Values estimated by a neural network for materials that may not exist (not simulated directly)

crystal & symmetry & theory & result \\
\hline
Cu2InGaTe4 & I-42m & ML-r2SCAN and r2SCAN+rVV10 & electronic dielectric constant 12.0 \\
Ru₃O₃F₈ & C2/c & ML-PBEsol+U & electronic dielectric constant 8.7 \\
BaV2O6 & C222 & ML-DFT-r2SCAN & electronic dielectric constant 3.66 \\
Ge₃Cd₄SnTe₈ & R3m & ML-DFT-r2SCAN & electronic dielectric constant 15.0 \\
SrSc3ZnRhS8 & P-1 & ML-DFT-r2SCAN & electronic part of the relative permittivity at the r²SCAN level 7.31 \\
SrZnCdB6O12 & P21/c & ML-DFT-r2SCAN & electronic dielectric constant 2.95 \\
GaCrMo₂O₈ & Cm & ML-r2SCAN+U and HSE06 & electronic dielectric constant 5.31 \\
K₂NpSnSe₄ & P2/m & ML-DFT-HSE06 & electronic dielectric constant 6.81 \\
CsHgAlTe3 & C2/c & ML-r2SCAN and HSE06 & electronic dielectric constant 6.09 \\
GeTeCl₂ & Pnna & ML-r2SCAN+rVV10 and HSE06 & electronic dielectric constant 4.14 \\
In₂Mg₃As₄ & Ibam & ML-DFT-r2SCAN & electronic part of the relative permittivity at the r²SCAN level 11.0 \\
Ba₃Y₄O₉ & R32 & ML-DFT-r2SCAN & electronic dielectric constant 3.92 \\
CsNbSiHgHO₆ & P1 & ML-r2SCANh & electronic dielectric constant 3.22 \\
BaBe₂O₃ & Immm & ML-DFT-HSE06 & electronic dielectric constant 3.35 \\
Sr₆In₃Ag₃Se₄S₈ & P1 & ML-DFT-HSE06 & electronic dielectric constant 5.47 \\
SrFeAsO₅ & C2/c & ML-HSE06, on the structure from r2SCAN+U & electronic dielectric constant 3.66 \\
Gd₅Bi₃O₁₂ & C2/m & ML-HSE06, on the structure from r2SCAN & electronic dielectric constant 4.42 \\
CaSn₂O₅ & Cmcm & ML-DFT-r2SCAN & electronic dielectric constant 3.55 \\
Mg₂HgZnSe₄ & I-42m & ML-r2SCAN and r2SCAN+rVV10 & electronic dielectric constant 5.89 \\
Sb₂TeSe₂ & R-3m & ML-r2SCAN and r2SCAN+rVV10 & electronic dielectric constant 27.9 \\
FeAl₆Ge₄S₁₂ & I-43m & ML-DFT-HSE06 & electronic dielectric constant 5.79 \\
CaAl₂Si₂S₈ & P-3 & ML-DFT-HSE06 & electronic dielectric constant 4.16 \\
Mg₄Cd₄TeSe₆S & P-1 & ML-HSEsol & electronic dielectric constant 5.07 \\
Na₂Al₃CuO₄F₆ & Cc & ML-DFT-r2SCAN & electronic dielectric constant 3.20 \\
K₇Ag₃O₈ & P1 & ML-DFT-r2SCAN & electronic part of the relative permittivity at the r²SCAN level 3.66 \\
Li₂Er₂B₂TeO₁₀ & Imm2 & ML-DFT-HSE06 & electronic dielectric constant 3.20 \\
MgZn₁₁Ti₂₄O₆₀ & Imm2 & ML-DFT-HSE06 & electronic dielectric constant 4.57 \\
AlBO3 & P21 & ML-DFT-r2SCAN & electronic part of the relative permittivity at the r²SCAN level 2.74 \\
K₃SbO₄ & P2/c & ML-DFT-HSE06 & electronic dielectric constant 2.85 \\
LiYSnB2S6 & C2 & ML-DFT-r2SCAN & electronic dielectric constant 6.14 \\
Na3TaO4 & I-43m & ML-DFT-r2SCAN & electronic dielectric constant 3.14 \\
Mg5Be7As8 & P3m1 & ML-HSEsol & electronic dielectric constant 9.8 \\